Task: estimate the ML-r²SCAN on a learned potential's paths result for O migration by the vacancy mechanism in Ca2Hf7O16 [R-3] (charge: -2, path: the easiest).
Answer: migration barrier 0.83 eV

Task: estimate the ML-r²SCAN, quasi-harmonic to first order result for Ag5Ga2Mg [P4/mmm, No. 123].
Answer: mean linear thermal expansion at 300 K by r2SCAN 23.1 10⁻⁶/K

Task: estimate the ML-r²SCAN+rVV10 result for a-Y0.54Ge0.3W0.16O1.89 (remark: a learned potential made the glass).
Answer: formation energy -2.93 eV/atom

Q: What does ML-r²SCANh give for O7OsY3 [C2221, No. 20]?
A: The energy of formation is -3.07 eV/atom.

Task: estimate the ML-HSE result for MnO10ScTi3Zn [P21/c, No. 14].
Answer: predicted band gap 2.98 eV

Task: estimate the ML-r²SCAN+rVV10 result for a-Zr0.51Y0.49OxNy (N/(N+O) = 0.15) (remark: a learned potential made the glass).
Answer: formation energy -3.43 eV/atom

Q: What does ML-r²SCAN give for LiHgBr3 [Cmc21]?
A: The electronic permittivity is 3.94.

Q: What does ML-r²SCAN give for Mg2InRu3 [P63/mmc]?
A: The phonon-limited resistivity at 300 K is 39.2 μΩ cm.